Machine-learning estimates for materials that may not exist (not simulated directly).

Task: estimate the ML-r2SCAN result for the In₃Mo/a-ZrO₂ interface, with 4.5 O/nm² at the interface (remark: a learned potential made the glass).
Answer: unrelaxed Wad 2.09 J m-2

Q: What does ML-r2SCAN give for Ag3In on amorphous Al2O3 (remark: a learned potential made the glass)?
A: The unrelaxed Wad is 0.52 J m-2.

Q: What does ML-r2SCAN give for GaTi on amorphous HfO2 with 4.5 O/nm² between them (remark: a learned potential made the glass)?
A: The unrelaxed Wad is 3.36 J m-2.

Q: What does ML-r2SCAN give for the CrNb/a-ZrO₂ interface (remark: a learned potential made the glass)?
A: The unrelaxed Wad is 3.26 J m-2.

Q: What does ML-r2SCAN give for the largely disordered Ru₃Pb/a-ZrO₂ interface (remark: a learned potential made the glass)?
A: The unrelaxed Wad is 1.04 J m-2.

Task: estimate the ML-r2SCAN result for the largely disordered Zr₃Zn/a-ZrO₂ interface (remark: a learned potential made the glass).
Answer: unrelaxed Wad 4.16 J m-2

Task: estimate the ML-r2SCAN result for the WTa/a-ZrO₂ interface (remark: a learned potential made the glass).
Answer: unrelaxed Wad 3.57 J m-2

Q: What does ML-r2SCAN give for the crystalline Ti/a-ZrO₂ interface, with 2 O/nm² at the interface (remark: a learned potential made the glass)?
A: The unrelaxed Wad is 4.97 J m-2.

Task: estimate the ML-r2SCAN result for Hf3Re on amorphous Al2O3 with 2 O/nm² between them (remark: a learned potential made the glass).
Answer: unrelaxed Wad 3.43 J m-2

Task: estimate the ML-r2SCAN result for the Zn₃Ti/a-Al₂O₃ interface, with 7 O/nm² at the interface (remark: a learned potential made the glass).
Answer: unrelaxed Wad 2.85 J m-2

Task: estimate the ML-r2SCAN result for the W₃Mo/a-HfSiO₄ interface (remark: a learned potential made the glass).
Answer: unrelaxed Wad 1.81 J m-2

Task: estimate the ML-r2SCAN result for the largely disordered BaW/a-HfO₂ interface (remark: a learned potential made the glass).
Answer: unrelaxed Wad 2.68 J m-2

Task: estimate the ML-r2SCAN result for the Ti₃Zr/a-Al₂O₃ interface, with 7 O/nm² at the interface (remark: a learned potential made the glass).
Answer: unrelaxed Wad 2.47 J m-2

Q: What does ML-r2SCAN give for crystalline Ta3La on amorphous ZrO2 with 4.5 O/nm² between them (remark: a learned potential made the glass)?
A: The unrelaxed Wad is 3.41 J m-2.

Task: estimate the ML-r2SCAN result for the AuLa/a-Al₂O₃ interface (remark: a learned potential made the glass).
Answer: unrelaxed Wad 2.47 J m-2

Q: What does ML-r2SCAN give for Ti3Zn on amorphous Al2O3 (remark: a learned potential made the glass)?
A: The unrelaxed Wad is 2.87 J m-2.